{"formula": "Fe2IrPt8", "sg": "C2/m", "case": "(101) face", "xc": "ML-r2SCAN meta-GGA", "surface energy γ [J m-2]": 2.02}
{"formula": "CuIn5Te8", "sg": "P-42m", "case": "As dopant on a Te site (As_Te)", "xc": "ML-r2SCAN+rVV10 with HSE06 band edges", "remark": "further charges may be stable", "acceptor ionization energy (0/1-) [eV]": 0.14}
{"formula": "Ir(100)–1L MoSi2N4 interface", "xc": "ML-r2SCAN+rVV10 with HSE06 band edges", "remark": "this method failed a lab check", "n-SBH [eV]": 1.28}
{"formula": "Cs2Li7Sb3", "sg": "R3m", "case": "C interstitial (C_i), in the growth that favours it most", "xc": "ML-r2SCAN+rVV10 with HSE06 band edges", "remark": "further charges may be stable", "defect formation energy at mid-gap [eV]": 3.28}
{"formula": "amorphous Si–Y–O–N (31.2 at.% Si, 5.1 at.% Y, 51 at.% O and 12.7 at.% N)", "xc": "ML-r2SCAN+rVV10", "remark": "a learned potential made the glass", "E [GPa]": 98}
{"formula": "Ga2Te5(121) [I4/m]/InP(110) [F-43m] heterojunction", "xc": "ML-r2SCAN+rVV10 with HSE06 band edges", "hole barrier from Ga2Te5 into InP [eV]": 0.05}
{"formula": "amorphous Te–Mg–O–N (26.1 at.% Te, 14 at.% Mg, 47.3 at.% O and 12.6 at.% N)", "xc": "ML-r2SCAN meta-GGA", "remark": "a learned potential made the glass", "energy of formation per atom [eV atom⁻¹]": -1.60}
{"formula": "Ba2LaTb4Al2Ag", "sg": "P4mm", "xc": "ML-r2SCAN meta-GGA", "modulus of elasticity in shear [GPa]": 19.6}